# Values estimated by a neural network (not calculations)

ML-r²SCAN run on Ga2O3/B2O3-doped SiO2 glass (12.8 mol% Ga2O3 and 9.1 mol% B2O3) (remark: a learned potential made the glass) finished: static dielectric constant ε_0 = 4.65
ML-r²SCAN run on Ta2O5-doped Sc2O3 glass (9 mol% Ta2O5) (remark: a learned potential made the glass) finished: static dielectric constant ε_0 = 21.1
ML-r²SCAN run on HfO2-WO3-GeO2-TiO2 glass (33 mol% WO3, 15 mol% GeO2 and 11 mol% TiO2, balance HfO2) (remark: a learned potential made the glass) finished: static dielectric constant ε_0 = 12.6
ML-r²SCAN run on amorphous Nb65Si25Zr10 oxide (remark: a learned potential made the glass) finished: static dielectric constant ε_0 = 15.4
ML-r²SCAN run on amorphous Ge19Ca8Se73 (remark: a learned potential made the glass) finished: static dielectric constant ε_0 = 8.8
ML-r²SCAN run on Se39Sb37Hf24 glass (remark: a learned potential made the glass) finished: static dielectric constant ε_0 = 26.6
ML-r²SCAN run on SnO2-SiO2-In2O3 glass (30.3 mol% SiO2 and 12.4 mol% In2O3, balance SnO2) (remark: a learned potential made the glass) finished: static dielectric constant ε_0 = 11.7
ML-r²SCAN run on amorphous C79In21 oxide (remark: a learned potential made the glass) finished: static dielectric constant ε_0 = 6.47